Q: What does an ML model of a dielectric-dependent hybrid+SOC give for NaTa0.5Nb0.5O3/La0.5Bi0.5InO3 on Ba0.5Sr0.5Zr0.25Ge0.75O3(001) (remark: this method failed a lab check)?
A: The barrier height for holes going from NaTa0.5Nb0.5O3 to La0.5Bi0.5InO3 is -0.85 eV.

Q: What does ML-HSE06 hybrid DFT give for S1 Se1 Sn6 Te6 [P21/m, No. 11]?
A: The predicted electronic band gap is 0.00 eV.

Task: estimate the ML-r2SCAN+rVV10 with HSE06 band edges result for a Cr(110)/Cu2O(111) (cuprite type) stack.
Answer: electron barrier height 0.83 eV

Task: estimate the ML-HSE06 hybrid DFT result for the point defect Ca_Hg in Ag2 Ge1 Hg1 S4 [Pc, No. 7] (remark: further charges may be stable).
Answer: (0/+) donor level above the valence band 0.01 eV

Task: estimate the ML-HSE06+SOC result for Ge/In0.3125Ga0.6875Sb on GaAs(001) (remark: this method failed a lab check).
Answer: barrier height for holes going from Ge to In0.3125Ga0.6875Sb -0.63 eV

Task: estimate the ML-r2SCAN meta-GGA result for Ca2 Mg6 Pd7 Y9 Zn3 [P4/mmm, No. 123].
Answer: unscreened plasma frequency 3.22 eV

Q: What does an ML model of a dielectric-dependent hybrid+SOC give for LaSc0.75In0.25O3/K0.5Na0.5SbO3 on BaTiO3(001) (remark: this method failed a lab check)?
A: The barrier height for electrons going from LaSc0.75In0.25O3 to K0.5Na0.5SbO3 is -4.04 eV.

Task: estimate the ML-r2SCAN meta-GGA result for YIr on top of ZnO(10-10).
Answer: interface energy -2.43 J m-2

Task: estimate the ML-HSE06 hybrid DFT result for the (100) Ge2 Hf3 Se8 Tl2 surface [C2/m, No. 12] (from the bulk band edges).
Answer: E_vac − E_VBM 4.44 eV

Q: What does ML-r2SCAN+rVV10 give for a-Se-S-Ge (36 at.% S and 23 at.% Ge, balance Se) (remark: a learned potential made the glass)?
A: The formation energy relative to the pure elements is -0.14 eV atom⁻¹.

Task: estimate the ML-r2SCAN+rVV10 result for amorphous silicon zinc oxide (Si0.59Zn0.41O1.59) (remark: a learned potential made the glass).
Answer: E-modulus 67 GPa

Task: estimate the ML-r2SCAN meta-GGA result for La2S3 [R-3c] (temperature: 300).
Answer: isotropic average of the lattice thermal conductivity tensor at 300 K without isotopic disorder (phonon Boltzmann equation, r2SCAN meta-GGA) 3.5 W/mK